Surrogate-model predictions

surrogate HSE06 run on cubic CdTe, single O atom replacing Te immediately neighbouring Sc occupying one Cd site finished: binding energy (positive if they attract) (O_Te(0) + Sc_Cd(+1) → O_Te–Sc_Cd(+1)) = 0.21 eV
estimated HSE06 run on silicon, Ag on Si's site next to interstitial Na finished: binding energy of the -2 complex = 1.14 eV
ML-predicted HSE06 run on 4H-silicon carbide (P63mc, hexagonal), Bi substitutional on C adjacent to a vanadium substitutional on Si finished: binding energy (positive if they attract) (between neutral defects) = 2.21 eV
ML-predicted HSE06 run on monoclinic ZrO2, +3 state of N_O–V_O pair finished: kinetic barrier to long-range diffusion = 1.87 eV
estimated HSE06 run on bixbyite Y2O3, In on Y's site next to N on O's site (remark: shallow levels aren't counted) finished: ε(+4/+3) − E_V = 1.13 eV
surrogate HSE06 run on monoclinic HfO2, 1NN complex of As substituting for Hf with the Lu_Hf substitutional defect finished: binding energy for E_F pinned at the host's own trapped hole's level = 0.3 eV
ML-estimated HSE06 run on alpha-SnO (P4/nmm), 1NN complex of the V_Sn defect with Cl at an interstitial site finished: pair binding energy at total charge -1 = 1.88 eV
ML-predicted r2SCAN run on ZnO (P63mc), mobile interstitial Br carrying total charge +3, wurtzite finished: migration enthalpy = 0.94 eV
ML-HSE06 run on alpha-quartz SiO2 (P3221), B on Si's site next to Y on Si's site finished: fixed-charge binding energy (q = -1) = 1.46 eV
ML-HSE06 run on wurtzite AlN, In_Al-Nb_Al pair finished: binding energy of the pair in charge state -1 = 0.22 eV
estimated HSE06 run on CuAu-I ordered InGaAs2, Cu_Ga-Hf_In pair, an ordered alloy finished: neutral binding energy = 0.89 eV
estimated HSE06 run on Al2O3 (C2/m), migration of interstitial Mo, θ-phase, charge +3 finished: activation energy for migration = 1.65 eV
ML-HSE06 run on h-BN (P63/mmc), C on N's site next to interstitial F (remark: shallow levels aren't counted) finished: energy of the 0/-1 transition below the conduction band bottom = 2.46 eV
ML-DFT-HSE06 run on garnet Al5O12Y3, interstitial vanadium diffusion, q = 0 finished: migration barrier = 0.95 eV
ML-estimated r2SCAN run on zinc-blende InP, interstitial O carrying total charge -2 finished: long-range migration barrier = 1.85 eV
ML-estimated r2SCAN run on La2O3 (P-3m1), sulfur migration by the vacancy mechanism, hexagonal, on O's site, paired with a vacancy of O, charge -2 finished: migration barrier = 2.83 eV
ML-estimated HSE06 run on zinc-blende SiGe (F-43m), Bi on Ge's site next to vanadium (V, which isn't a vacancy) on Si's site, an ordered alloy (remark: shallow levels aren't counted) finished: transition level ε(+/0) measured from the VBM = 0.22 eV
estimated HSE06 run on crystalline InGaZnO4, with Ga and Zn ordered in rows, nearest-neighbor pair of a H atom at an interstitial site and Ti substituting for In finished: reaction energy gain for Ti_In(+1) + H_i(+1) → Ti_In–H_i(+2) = -0.19 eV
ML-predicted HSE06 run on wurtzite GaN, Mn_i-N_i pair (remark: shallow levels aren't counted) finished: +2/+1 level, VBM-referenced = 1.41 eV
estimated HSE06 run on zinc-blende AlAs, interstitial Co paired with W at a site normally held by Al at nearest-neighbour distance (remark: shallow levels aren't counted) finished: ε(+1/0) above the valence band maximum = 1.39 eV
ML-estimated r2SCAN run on ZrN (Fm-3m), I migration by the vacancy mechanism, rock-salt, on N's site, paired with a vacancy of N finished: activation energy for migration = 3.79 eV
ML-HSE06 run on β-Si3N4, substitutional Be on the Si site as a nearest neighbour of a single Al atom replacing Si finished: binding energy with the Fermi level at mid-gap = -1.29 eV
surrogate HSE06 hybrid DFT run on beta-Ga2O3 (C2/m), Zr on Ga's site next to interstitial vanadium (V, which isn't a vacancy) (remark: shallow levels aren't counted) finished: (2+/+) defect level below the bottom of the conduction band = 0.69 eV
estimated HSE06 run on zircon-type ZrSiO4, single Mg atom replacing Zr and the Si_i defect on neighbouring sites finished: neutral binding energy = 10.48 eV